Predictions of a model fitted to DFT for materials that may not exist.

Calculations on a-Ga$_{7}$Sb$_{14}$Se$_{79}$ (at.%) with ML-HSE06 (remark: a learned potential made the glass) yield a predicted band gap excluding tail states of 1.6 eV.
Calculations on Au$_{5}$TlSb (space group P4/mmm, tetragonal) with ML-PBEsol + spin-orbit coupling yield an intrinsic resistivity at 300 K of 21 μΩ·cm.
With ML-r2SCAN, we obtain for amorphous Mg48Si44Ta8 oxide (remark: a learned potential made the glass) an energy of formation per atom of -2.9 eV atom⁻¹.
Calculations on Rh/ZrO$_{2}$ with ML-r2SCAN (remark: a learned potential made the glass) yield an unrelaxed work of separation of 1.8 J m⁻².
With ML-LDA, we obtain for Ti3Sn4As3Au7O28 (space group I4/mmm) a modulus of elasticity in shear of 73 GPa.
With ML-r2SCAN, we obtain for the dilute limit of Cu doping in face-centered cubic platinum an enthalpy of solution from the pure element of -0.4 eV.
Calculations on HfPtRu (space group P4/nmm, tetragonal) with ML-r2SCAN yield an ω$_{p}$ of 4.6 eV.
Calculations on a (0 1 0) slab of Rh$_{5}$Sn$_{2}$Ge (space group Pbam, orthorhombic) with ML-RPBE yield an oxygen adsorption energy calculated with the RPBE functional of 0.8 eV.
With ML-r2SCAN, we obtain for a-(SrO)$_{0.699}$(La$_{2}$O$_{3}$)$_{0.227}$(TiO$_{2}$)$_{0.074}$ (remark: a learned potential made the glass) an energy of formation per atom of -3.0 eV atom⁻¹.
Calculations on the 1L WSi$_{2}$N$_{4}$/Pb(110) interface with ML-r2SCAN+rVV10 yield an unrelaxed work of separation W$_{sep}$ of 0.3 J m⁻².
Calculations on Zr$_{2}$Nb$_{3}$Ga$_{4}$ (space group P2$_{1}$/c, monoclinic) with ML-r2SCAN yield an intrinsic resistivity at 300 K of 73 μΩ·cm.
With ML-r2SCAN with HSE06 band edges, we obtain for Zr$_{5}$Ge$_{3}$ on a diamond(001) substrate (remark: this method failed a lab check) an E$_{c}$ − E$_{F}$ at the interface of 4.0 eV.
Calculations on TaNbV3Sb7P (space group Amm2) with ML-r2SCAN yield an ω$_{p}$ of 1.8 eV.
With ML-HSE06, we obtain for AgK$_{2}$LuV$_{2}$O$_{8}$ (space group P$\bar{3}$m1, trigonal) a predicted E$_{g}$ of 4.4 eV.
With ML-HSE06+D3, we obtain for Cs$_{2}$Rb$_{3}$Al$_{2}$Hg$_{5}$Bi$_{3}$Te$_{15}$ (space group Cmcm, orthorhombic) a predicted E$_{g}$ of 1.3 eV.
Calculations on a V$_\text{S}$ center in HfSnS$_{3}$ (space group Pnma, orthorhombic) (defect formation energy minimized over growth conditions) with ML-r2SCAN+rVV10 with HSE06 band edges (remark: further charges may be stable) yield a formation energy with the Fermi level at midgap of 1.7 eV.
Calculations on a bilayer of SrTeO$_{3}$ with ML-r2SCAN+rVV10 (remark: this method failed a lab check) yield a work of separation W$_{sep}$ of 0.36 J m⁻².
Calculations on a-(SiO$_{2}$)$_{0.714}$(BaO)$_{0.205}$(B$_{2}$O$_{3}$)$_{0.081}$ with ML-r2SCAN+rVV10 (remark: a learned potential made the glass) yield a ΔE$_{form}$ of -3.0 eV atom⁻¹.
Calculations on Ga$_{3}$Y/Al$_{2}$O$_{3}$ with ML-r2SCAN (remark: a learned potential made the glass; this method failed a lab check) yield an effective workfunction Φ$_{eff}$ of 3.6 eV.
With ML-r2SCAN, we obtain for La6Ru2Zn (space group P63/m) an ω$_{p}$ of 2.1 eV.
Calculations on the (11-20) surface of Ta2InAl3 (space group P63/mmc) with ML-r2SCAN yield a surface energy γ of 1.5 J m⁻².
With ML-HSE06, we obtain for YSrON (space group Pca2$_{1}$, orthorhombic) an ion-clamped dielectric constant of 4.1.
With an ML model of the study of adsorption in HSE06+D4 (starting from r2SCAN's structures), we obtain for a (1 0 0) slab of Sr$_{2}$Zn$_{3}$In (space group Fmmm, orthorhombic) a HSE06-D4 adsorption energy of CO of -1.1 eV.
Calculations on amorphous Ge42Si11Se39Te8 with ML-r2SCAN+D3 (remark: a learned potential made the glass) yield an energy of formation per atom of -0.1 eV atom⁻¹.
Calculations on RbAg(SO4)2 (space group P-1) with ML-HSE06 yield an ion-clamped dielectric constant of 3.4.
Calculations on a (3 1 0) slab of Ca$_{4}$HfC$_{9}$ (space group Im$\bar{3}$m, cubic) with ML-r2SCAN yield a work function Φ of 2.7 eV.
Calculations on EuGe$_{3}$ (space group P6$_{3}$/mmc, hexagonal) with ML-PBEsol yield an intrinsic resistivity at 300 K of 32 μΩ·cm.
Calculations on Rh(111) on Ta-ended TaN(0001) (ε-TaN structure) with ML-r2SCAN+rVV10 (remark: this method failed a lab check) yield a W$_{sep}$ of 6.5 J m⁻².
With ML-r2SCAN+rVV10 with HSE06 band edges, we obtain for the BaO-ended BaSnO$_{3}$(001) (cubic perovskite structure)–Ce(001) interface an E$_{c}$ − E$_{F}$ at the interface of -0.7 eV.
Calculations on a (1 1 0) slab of CaReN$_{3}$ (space group C2/c, monoclinic) with ML-r2SCAN yield an ionization energy of 5.4 eV.
With ML-r2SCAN, we obtain for Hf$_{3}$Ti$_{9}$Tl$_{2}$Bi$_{7}$ (space group C2/m, monoclinic) a predicted E$_{g}$ of 0.0 eV.
With ML-r2SCAN, we obtain for RaRhO(BO$_{3}$) (space group P1, triclinic) a predicted E$_{g}$ of 1.2 eV.